Estimated by a model fitted to DFT

ML-estimated HSE06 run on cubic Sc2O3, C on O's site next to Cu on Sc's site (remark: shallow levels aren't counted) finished: -3/-4 level below the conduction band minimum = 1.3 eV